# Estimates from a network trained on simulations for known or invented materials (not simulated directly)

We ran ML-DFT-r2SCAN on LiY4Sc6Ag2Pd2 (P63/mmc) and found that its reflectance at a wavelength of 650 nm is 55.7 %.

When O10Ru3Sn2Te2Ti (P2/c, No. 13) (temperature: 300 K) is calculated with ML-r2SCAN+U+rVV10, the specific-heat-weighted anharmonic phonon linewidth in percent of frequency is 1.37.